- ordered Ba1.5Sr0.5ZnWO6 (R3m), substitutional Gd on the Sr site, at the chemical potential limit most favorable to the defect: ML-r2SCAN with HSE06 band edges (remark: further charges may be stable) formation energy with the Fermi level at midgap -0.35 eV
- K5BiMo4O16 (C2/c), substitutional Ge on the Bi site, at the chemical potential limit most favorable to the defect: ML-r2SCAN with HSE06 band edges (remark: further charges may be stable) formation energy with the Fermi level at midgap 0.92 eV
- Ag2PbF4 (I41/amd), substitutional O on the Pb site, at the chemical potential limit most favorable to the defect: ML-r2SCAN with HSE06 band edges (remark: further charges may be stable) formation energy with the Fermi level at midgap 1.91 eV
- Ag2GaBS4 (I-4), interstitial Ca, in the growth that favours it most: ML-r2SCAN with HSE06 band edges (remark: further charges may be stable) formation energy with the Fermi level at midgap 3.80 eV
- ZnInPTe (Pc), missing Zn atom, at the chemical potential limit most favorable to the defect: ML-r2SCAN with HSE06 band edges (remark: further charges may be stable) formation energy with the Fermi level at midgap 1.28 eV
- BiS2 (C2/m), Sn on Bi's site: an ML model of the study of a defect (r2SCAN+rVV10, against HSE06's band edges) (remark: further charges may be stable) formation energy of the defect with the Fermi level at mid-gap, under growth conditions that favour it 0.55 eV
- gallium monoarsenide (F-43m), substitutional Zr on the Ga site: an ML model of the study of a defect (r2SCAN, against HSE06's band edges) (remark: further charges may be stable) formation energy of the defect with the Fermi level at mid-gap, under growth conditions that favour it 2.28 eV
- La6WO12 (R-3), substitutional Br on the O site, at the chemical potential limit most favorable to the defect: ML-r2SCAN with HSE06 band edges (remark: further charges may be stable) formation energy with the Fermi level at midgap 1.10 eV
- K2SnTe5 (I4/mcm), Te-on-K antisite, at the chemical potential limit most favorable to the defect: ML-r2SCAN+rVV10 with HSE06 band edges (remark: further charges may be stable) formation energy with the Fermi level at midgap 0.77 eV
- ordered MgSe0.2S0.8 (R3m), Mg-on-Se antisite, at the chemical potential limit most favorable to the defect: ML-r2SCAN with HSE06 band edges (remark: further charges may be stable) formation energy with the Fermi level at midgap 1.68 eV
- Ba3Dy6Cd3P2O20 (P21), missing Cd atom, at the chemical potential limit most favorable to the defect: ML-r2SCAN with HSE06 band edges (remark: further charges may be stable) formation energy with the Fermi level at midgap 0.54 eV
- MgHg2S3 (Cmc21), interstitial H, in the growth that favours it most: ML-r2SCAN+rVV10 with HSE06 band edges (remark: further charges may be stable) formation energy with the Fermi level at midgap 0.70 eV
- lanthanum orthoantimonate (P21/c), substitutional Pd on the La site, at the chemical potential limit most favorable to the defect: ML-r2SCAN with HSE06 band edges (remark: further charges may be stable) formation energy with the Fermi level at midgap 2.15 eV
- Sr2MnZrS5 (Cmc21), Mn-on-S antisite, at the chemical potential limit most favorable to the defect: ML-r2SCAN+rVV10 with HSE06 band edges (remark: further charges may be stable) formation energy with the Fermi level at midgap 1.65 eV
- SrMnOS (Cmc21), interstitial O, in the growth that favours it most: ML-r2SCAN with HSE06 band edges (remark: further charges may be stable) formation energy with the Fermi level at midgap 1.42 eV
- monoclinic terbium orthoniobate, O self-interstitial, at the chemical potential limit most favorable to the defect: ML-r2SCAN with HSE06 band edges (remark: further charges may be stable) formation energy with the Fermi level at midgap 2.46 eV
- Ba2BiLaS5 (Cmc21), S vacancy, in the growth that favours it most: ML-r2SCAN+rVV10 with HSE06 band edges (remark: further charges may be stable) formation energy with the Fermi level at midgap 1.20 eV
- Ge8S7O (R3m), substitutional Cl on the S site, at the chemical potential limit most favorable to the defect: ML-r2SCAN+rVV10 with HSE06 band edges (remark: further charges may be stable) formation energy with the Fermi level at midgap 0.91 eV
- YAgSe2 (P212121), substitutional Nb on the Y site, at the chemical potential limit most favorable to the defect: ML-r2SCAN with HSE06 band edges (remark: further charges may be stable) formation energy with the Fermi level at midgap 1.38 eV
- ordered Ga0.5Al0.5Sb (R3m), substitutional Si on the Ga site, at the chemical potential limit most favorable to the defect: ML-r2SCAN+rVV10 with HSE06 band edges (remark: further charges may be stable) formation energy with the Fermi level at midgap 0.72 eV
- Mg2PN3 (Cmc21), N vacancy, in the growth that favours it most: ML-r2SCAN with HSE06 band edges (remark: further charges may be stable) formation energy with the Fermi level at midgap 2.49 eV
- strontium monoxide (Fm-3m), missing O atom, at the chemical potential limit most favorable to the defect: ML-r2SCAN with HSE06 band edges (remark: further charges may be stable) formation energy with the Fermi level at midgap -0.64 eV
- ordered Ga0.875Al0.125P (F-43m), substitutional Se on the P site: an ML model of the study of a defect (r2SCAN, against HSE06's band edges) (remark: further charges may be stable) formation energy of the defect with the Fermi level at mid-gap, under growth conditions that favour it 0.34 eV
- Ag2MgSiSe2S2 (C2), substitutional Sb on the Si site: an ML model of the study of a defect (r2SCAN, against HSE06's band edges) (remark: further charges may be stable) formation energy of the defect with the Fermi level at mid-gap, under growth conditions that favour it 1.13 eV
- Sn7As10 (R32), substitutional Br on the As site, at the chemical potential limit most favorable to the defect: ML-r2SCAN+rVV10 with HSE06 band edges (remark: further charges may be stable) formation energy with the Fermi level at midgap 0.96 eV
- Cd2In2O5 (Ima2), substitutional Sn on the In site, at the chemical potential limit most favorable to the defect: ML-r2SCAN with HSE06 band edges (remark: further charges may be stable) formation energy with the Fermi level at midgap -1.26 eV
- ordered Mg0.75Zn0.25Te (P-43m), substitutional Li on the Mg site, at the chemical potential limit most favorable to the defect: ML-r2SCAN+rVV10 with HSE06 band edges (remark: further charges may be stable) formation energy with the Fermi level at midgap 0.16 eV
- BaTl8SnTe2S4 (P-1), Ba-on-Te antisite, at the chemical potential limit most favorable to the defect: ML-r2SCAN+rVV10 with HSE06 band edges (remark: further charges may be stable) formation energy with the Fermi level at midgap 2.26 eV
- orthorhombic diruthenium trisilicide, substitutional H on the Si site, at the chemical potential limit most favorable to the defect: ML-r2SCAN with HSE06 band edges (remark: further charges may be stable) formation energy with the Fermi level at midgap 1.50 eV
- VReN4H4 (C2221), W on Re's site: an ML model of the study of a defect (r2SCAN, against HSE06's band edges, with one trapped carrier's self-interaction removed) (remark: further charges may be stable) formation energy of the defect with the Fermi level at mid-gap, under growth conditions that favour it 0.62 eV
- thortveitite-type lutetium disilicate, substitutional P on the Si site, at the chemical potential limit most favorable to the defect: ML-r2SCAN with HSE06 band edges (remark: further charges may be stable) formation energy with the Fermi level at midgap 0.01 eV
- orthorhombic copper zinc silicon selenide, substitutional N on the Se site, at the chemical potential limit most favorable to the defect: ML-r2SCAN with HSE06 band edges (remark: further charges may be stable) formation energy with the Fermi level at midgap 2.26 eV